These calculated values have been blurred a little, so none is exact

rock-salt MgO, nearest-neighbor pair of the Mg vacancy and B substituting for Mg
functional: approximate HSE06
thermodynamic +2/+1 level above the valence band: 0.15 eV

4H-SiC, Sc_Si-Sc_Si pair
functional: approximate HSE06
ε(-1/-2) referenced to the valence band edge: 0.2 eV

rutile SnO2, 1NN complex of one Sb atom in place of a host Sn atom with the O monovacancy
functional: approximate HSE06
binding energy (positive if they attract) (between neutral defects): 0.41 eV

beta-Si3N4, single H interstitial with P occupying one Si site as its nearest neighbour
functional: approximate HSE06
neutral-state association energy: 3.07 eV

wurtzite AlN, vacant aluminum site beside carbon substituting for nitrogen
functional: approximate HSE06
remark: C_N–v_Al(+5) can rearrange into a lower defect; C_N–v_Al(+5) may not be converged; C_N–v_Al(+4) can rearrange into a lower defect; C_N–v_Al(+4) may not be converged; C_N–v_Al can rearrange into a lower defect
+5/+4 ionization level above the VBM: -0.35 eV

monoclinic HfO2, nearest-neighbor pair of a Zr_Hf substitution and Lu replacing a Hf atom
functional: approximate HSE06
energy lowering upon pairing, Lu_Hf(0) + Zr_Hf(0) → Lu_Hf–Zr_Hf(0): 0.01 eV

α-Al2O3, Si on Al's site next to a vacancy of Al
functional: approximate HSE06
remark: Si_Al–v_Al can rearrange into a lower defect; v_Al can rearrange into a lower defect
complex binding energy for total charge -2: 1.67 eV

bromellite (BeO), vacancy on the Be sublattice paired with a vacancy left by a missing Be atom at nearest-neighbour distance
functional: approximate HSE06
remark: v_Be–v_Be(+2) can rearrange into a lower defect; v_Be–v_Be can rearrange into a lower defect
binding energy for E_F pinned at the valence band's top: 0.17 eV

Sc2O3 (Ia-3), vacancy-assisted Ti on Sc sites (with V_Sc) [-2], bixbyite
functional: approximate r2SCAN
energy barrier for diffusion (excluding formation) (in all three dimensions): 2.99 eV

h-BN, interstitial H beside Mg at a B site
functional: approximate HSE06
transition level above valence band (+1/0): 0.89 eV

wurtzite ZnO (P63mc), Mg on the Zn sublattice as a nearest neighbour of the S-on-O substitution
functional: approximate HSE06
binding energy (positive if they attract) (Fermi level at the conduction band's bottom): -0.27 eV

β-Ga2O3, complex of beryllium substituting for gallium and nitrogen on the oxygen site
functional: approximate HSE06
remark: Be_Ga–N_O(+2) has rearranged away from the named sites; the host may rearrange around Be_Ga–N_O(+2); Be_Ga–N_O(+1) is lower with its parts further apart
ε(+2/+1) above the valence band maximum: 1.14 eV

bulk 2H-MoS2, Re_Mo substitution beside nitrogen in place of one sulfur atom
functional: approximate HSE06
remark: the donor level of Re_Mo is probably too deep
Fermi-level-dependent binding energy at mid-gap: 0.86 eV

wurtzite GaN (P63mc), Cd on Ga's site next to Mg on Ga's site
functional: approximate HSE06
charge-conserving binding energy for Cd_Ga(-1) + Mg_Ga(-1) → Cd_Ga–Mg_Ga(-2): -0.14 eV

zinc-blende AlAs (F-43m), 1NN complex of C substituting for As with the Al vacancy
functional: approximate HSE06
remark: C_As–v_Al can rearrange into a lower defect
transition level above valence band (-1/-2): 0.85 eV

Ge-I, vacancy of Ge next to interstitial Li
functional: approximate HSE06
remark: the atom fills the vacancy
transition level above valence band (0/-1): 0.17 eV

low quartz (SiO2), first-neighbour pair formed by substitutional Mg on the Si site and F at an interstitial site
functional: approximate HSE06
remark: Mg_Si–F_i(-1) can rearrange into a lower defect; Mg_Si–F_i can rearrange into a lower defect
transition level above valence band (-1/-2): 3.04 eV

zinc-blende GaP, V_Ga defect directly beside Si on the Ga sublattice
functional: approximate HSE06
remark: Si_Ga–v_Ga can rearrange into a lower defect
transition level above valence band (0/-1): 0.52 eV

monoclinic ZrO2, F_O-Si_Zr complex
functional: approximate HSE06
remark: some electrons of Si_Zr(-2) may be the host's own
binding energy of the -1 complex: 0.13 eV

fluorite CaF2, O at a site normally held by F immediately neighbouring a vacancy left by a missing Ca atom
functional: approximate HSE06
remark: O_F–v_Ca(-3) may not be converged; O_F–v_Ca can rearrange into a lower defect
location of ε(-2/-3) above the valence band edge: 6.38 eV

cubic Y2O3, Hf_Y-O_i complex
functional: approximate HSE06
complex binding energy for total charge +2: -0.04 eV

HfZrO4 (Pc), substitutional lanthanum on the zirconium sublattice paired with an oxygen vacancy, an ordered alloy
functional: approximate HSE06
binding energy for La_Zr(-1) + v_O(+1) → La_Zr–v_O(0): 0.68 eV

hafnon, HfSiO4, one B atom in place of a host Si atom paired with interstitial H at nearest-neighbour distance
functional: approximate HSE06
binding energy of the complex formed via B_Si(-1) + H_i(-1) → B_Si–H_i(-2): -0.96 eV

bulk 2H-WSe2, Cl on Se's site next to O on Se's site
functional: approximate HSE06
pair binding energy at total charge +1: 0.19 eV

rhombohedral LaAlO3, 1NN complex of the La vacancy with Ca at a site normally held by La
functional: approximate HSE06
remark: Ca_La–v_La(-4) may not be converged
binding energy (positive if they attract) (Ca_La(-1) + v_La(-3) → Ca_La–v_La(-4)): -0.77 eV

La2O3, Ag on interstitial sites in the +1 charge state, hexagonal
functional: approximate HSE06
migration energy (within the (0 0 1) plane): 0.34 eV

zinc-blende ZnSe, Cl on Se's site next to Cl on Se's site
functional: approximate HSE06
remark: the host may rearrange around Cl_Se–Cl_Se(0)
binding energy evaluated at the conduction band's bottom: 0.4 eV

zinc-blende ZnS (F-43m), Zn monovacancy with substitutional Al on the Zn site as its nearest neighbour
functional: approximate HSE06
neutral-state association energy: 3.01 eV

Si (Fd-3m), interstitial Mn with charge +1, diamond-cubic, unpaired electrons: 4
functional: approximate HSE06
migration barrier (in all three dimensions): 0.55 eV

quartz-type GeO2, nearest-neighbour configuration of the N-on-O substitution and one Y atom in place of a host Ge atom
functional: approximate HSE06
remark: N_O–Y_Ge can rearrange into a lower defect; Y_Ge can rearrange into a lower defect
stabilization energy of the pair in N_O(0) + Y_Ge(-1) → N_O–Y_Ge(-1): -0.52 eV

WC-type tantalum mononitride (P6̄m2, no. 187), vacancy-mediated vanadium diffusion on the Ta sublattice
functional: approximate r²SCAN
(0 0 1) in-plane migration barrier: 3.47 eV